Surrogate-model predictions

{"compound": "m-ZrO2", "system": "In on the Zr site beside a Hf_Zr substitution", "method": "surrogate HSE06", "stabilization energy of the pair in Hf_Zr(0) + In_Zr(+1) → Hf_Zr–In_Zr(+1) [eV]": -0.02}
{"compound": "3C-SiC", "space_group": "F-43m", "system": "Sn on C's site next to Sn on C's site", "method": "estimated HSE06", "binding energy (positive if they attract) (Sn_C(0) + Sn_C(0) → Sn_C–Sn_C(0)) [eV]": -0.43}